Surrogate-model predictions

Compound  Method  Remark  Work of separation [J/m²]
Pm-3m NbRh3(110) on F-43m ZnSe(110)  surrogate r²SCAN+rVV10  this method failed a lab check: work of separation  2.67
P-3m1 Zr5Te6(11-20) on Fm-3m Ca(111)  surrogate r²SCAN+rVV10  -  1.48
hexagonal AlN(0001)A covered by cubic Cu$_2$O(111)  surrogate r²SCAN+rVV10  -  2.87
cubic Si(110) covered by orthorhombic CaZrO$_3$(100)  surrogate r²SCAN+rVV10  -  1.93
trigonal MgBe$_2$N$_2$(0001) covered by trigonal AgScSe$_2$(0001)  surrogate r²SCAN+rVV10  -  0.78
P63/mmc NiSb(0001) on R-3m CdCN2(01-12)  surrogate r²SCAN+rVV10  this method failed a lab check: work of separation  1.62
cubic Nb$_3$Sn(111) covered by cubic DyH$_2$(111)  surrogate r²SCAN+rVV10  -  2.21
cubic CuS$_2$(110) covered by cubic ScAl$_3$(110)  surrogate r²SCAN+rVV10  -  3.56
Al(111) on MgTiO$_3$(10$\bar{1}$4)  surrogate r²SCAN+rVV10  this method failed a lab check: a work of adhesion's change between two substrates  0.91
cubic SiGe(110) covered by cubic Mo(111)  surrogate r²SCAN+rVV10  this method failed a lab check: work of separation  3.93
rhombohedral RbNdO$_2$(10$\bar{1}$4) covered by rhombohedral Bi(0001)  surrogate r²SCAN+rVV10  this method failed a lab check: work of separation  0.39
rhombohedral Bi$_4$Te$_3$(10$\bar{1}$4) covered by tetragonal Mo$_2$N(100)  surrogate r²SCAN+rVV10  this method failed a lab check: work of separation  1.48
Al(001) on Zr-ended ZrB2(0001) (aluminium diboride structure)  surrogate r²SCAN+rVV10  this method has passed no lab check, and failed one on pairs that react  3.94
Pt(001) on Mo-terminated Mo$_3$Si(001)  surrogate r²SCAN+rVV10  this method has passed no lab check, and failed one on pairs that react  5.08
La(001) on Zr-ended ZrB2(0001) (aluminium diboride structure)  surrogate r²SCAN+rVV10  this method has passed no lab check, and failed one on pairs that react  2.49
tetragonal ZnSb$_2$O$_6$(100) covered by cubic DyNiSb(100)  surrogate r²SCAN+rVV10  -  2.53
P63/mmc Os(10-11) on Fm-3m TiN(100)  surrogate r²SCAN+rVV10  -  3.01
P63/mmc C(0001) on P6222 NbGe2(0001)  surrogate r²SCAN+rVV10  -  0.55
cubic Si(100) covered by cubic V(110)  surrogate r²SCAN+rVV10  this method failed a lab check: work of separation  3.48
CuPd(110) on PdCoO$_2$(01$\bar{1}$1)  surrogate r²SCAN+rVV10  this method has passed no lab check, and failed one on pairs that react  2.41
cubic GaAs(100) covered by tetragonal AgAlS$_2$(101)  surrogate r²SCAN+rVV10  -  0.99
cubic ZrC(100) covered by tetragonal Hf$_2$Ge(211)  surrogate r²SCAN+rVV10  -  2.47
orthorhombic Al$_4$CO$_4$(110) covered by tetragonal BaO$_2$(001)  surrogate r²SCAN+rVV10  -  0.66
Fm-3m KH(110) on Pnma LaLuO3(100)  surrogate r²SCAN+rVV10  -  0.78
tetragonal Fe$_2$B(001) covered by cubic Cs(110)  surrogate r²SCAN+rVV10  -  0.96
P-6m2 MoC(11-20) on Pm-3n Nb3Pt(110)  surrogate r²SCAN+rVV10  -  4.74
hexagonal WSe$_2$(0001) covered by cubic PtIn$_2$(111)  surrogate r²SCAN+rVV10  this method failed a lab check: work of separation  0.46
rhombohedral RbNdS$_2$(0001) covered by hexagonal Zr(0001)  surrogate r²SCAN+rVV10  this method failed a lab check: work of separation  0.3
hexagonal Er(0001) covered by cubic LuMg(100)  surrogate r²SCAN+rVV10  -  2.32
trigonal Co$_2$AlSi$_2$(01$\bar{1}$1) covered by tetragonal Mo$_2$B(211)  surrogate r²SCAN+rVV10  -  3.88
P213 PdGa(100) on P-3m1 PdTe2(0001)  surrogate r²SCAN+rVV10  -  1.24
Li(110) on WSi-terminated W$_5$Si$_3$(110)  surrogate r²SCAN+rVV10  this method has passed no lab check, and failed one on pairs that react  2.36